Formula & Space group & Theory & Result \\
\hline
Ga2Ir6LaNd3Si6 & P4/nmm & ML-r²SCAN & interband contribution to ε2 at 2 eV 13.3 \\
In3OsSn2Sr3 & P-62m & ML-r²SCAN & theoretical density 6.81 g/cm3 \\
AuBiNa2O4 & I4/mcm & ML-HSE06, of the electrons alone, at long wavelengths & n_max − n_min 0.413 \\
BaCa2O7Zr2 & Imm2 & ML-r²SCAN & DOS-weighted average phonon frequency ωav 301 cm⁻¹ \\
AuAlTe2 & P42/m & ML-r2SCAN+rVV10 & universal anisotropy factor AU 3.2 \\
P(010)/KMgF3(110) & - & ML-r2SCAN+rVV10 with HSE06 band edges & Ec(P) - Ec(KMgF3) -3.48 eV \\
Ti6GaSi2 & Immm & ML-r²SCAN & magnetic moment per atom 0.001 μ_B/atom \\
CoF6K3 & C2/m & ML-HSE06 & n 1.435 \\